Surrogate-model predictions

Formula & Space group & System & Method & Remark & Result \\
\hline
zinc-blende ZnS & - & Al–Li defect pair (Al_Zn–Li_i) & ML-estimated DFT-HSE06 & - & binding energy (positive if they attract) (Fermi level at the valence band's top) -0.44 eV \\
corundum (aluminum oxide) & - & Hf–Na defect pair (Hf_Al–Na_i) & ML-estimated DFT-HSE06 & - & binding energy (positive if they attract) (Hf_Al(+1) + Na_i(+1) → Hf_Al–Na_i(+2)) -0.3 eV \\
tetragonal STO & - & La–Li defect pair (La_Ti–Li_i) & ML-estimated DFT-HSE06 & - & binding energy (positive if they attract) (between neutral defects) 2.76 eV \\
rutile TiO2 & P42/mnm & Be on Ti's site next to interstitial vanadium (V, which isn't a vacancy) & surrogate DFT-HSE06 & - & binding energy (positive if they attract) (Be_Ti(-2) + vanadium_i(+3) → Be_Ti–vanadium_i(+1)) 1.29 eV \\
monoclinic HfO2 & P21/c & interstitial H next to interstitial Li & surrogate DFT-HSE06 & shallow levels aren't counted & transition level above valence band (+2/0) 3.71 eV \\
zinc oxide & - & C–Si defect pair (C_O–Si_Zn) & ML-DFT-HSE06 & shallow levels aren't counted & transition level above valence band (+1/0) 2.51 eV \\
sinoite (disilicon dinitride oxide) & - & pair made of P replacing N and a vanadium interstitial defect & ML-estimated DFT-HSE06 & - & binding energy (positive if they attract) (P_N(0) + vanadium_i(0) → P_N–vanadium_i(0)) 0.8 eV \\
HfSiO4 & I41/amd & Sb migration by the interstitial mechanism, zircon-type, charge +5 & ML-estimated DFT-HSE06 & - & migration barrier 2.17 eV \\
gallium arsenide & - & C–Ga defect pair (C_As–Ga_As) & surrogate DFT-HSE06 & - & binding energy (positive if they attract) (C_As(-1) + Ga_As(-2) → C_As–Ga_As(-3)) -0.47 eV \\
Si3N4 & P63/m & Fe migration by the interstitial mechanism, β-phase, charge +3 & surrogate DFT-r2SCAN & - & migration barrier 0.4 eV \\
magnesium oxide & - & N–P defect pair (N_O–P_O) & ML-DFT-HSE06 & shallow levels aren't counted & transition level above valence band (+4/+2) 1.13 eV \\
zinc-blende silicon carbide & - & Cl–Se defect pair (Cl_C–Se_C) & ML-estimated DFT-HSE06 & - & binding energy (positive if they attract) (Cl_C(+2) + Se_C(+2) → Cl_C–Se_C(+4)) -1.64 eV \\